Formula & Symmetry & Method & Total (electronic + ionic) dielectric constant \\
\hline
Li$_4$Mn$_3$Fe$_3$Sb$_2$O$_{16}$ & P1 & ML-r2SCAN+U, with HSE06's ε∞ & 13.3 \\
C$_4$H$_2$O$_2$SCl$_2$ & C2/c & ML-DFT (r2SCAN) & 4.36 \\
InMoO$_4$(O$_2$) & I4/mmm & ML-r2SCANh & 16.1 \\
BaCo$_2$(SbO$_4$)$_2$ & P-1 & ML-r2SCAN+U and HSE06 & 9.8 \\